Formula  Theory  Remark  Elastic modulus [GPa]
amorphous In34Te35S31  ML-r2SCAN+rVV10  a learned potential made the glass  29.6
Si₃₁.₁La₆Al₂.₈O₃₀.₁N₃₀.₁ glass  ML-r2SCAN+rVV10  a learned potential made the glass  138
YSiSbSe glass (atomic ratio Y:Si:Sb:Se = 32:25:27:16)  ML-r2SCAN+rVV10  a learned potential made the glass  55
B₁₇.₉Ca₁₃Zr₉.₈O₅₉.₃ glass  ML-r2SCAN+rVV10  a learned potential made the glass  77
amorphous Hf49Sn47Co4 oxynitride with 50% N  ML-r2SCAN+rVV10  a learned potential made the glass  135
SiNOH glass (atomic ratio Si:N:O:H = 55:5:10:30, ρ = 2.027 g/cm³)  ML-r2SCAN+rVV10  a learned potential made the glass  66
amorphous Al49Ni21La21B9 oxynitride with 41% N  ML-r2SCAN+rVV10  a learned potential made the glass  112
Sn₂₄.₃Hf₇.₇Zr₁.₃O₆₆.₇ glass  ML-r2SCAN+rVV10  a learned potential made the glass  133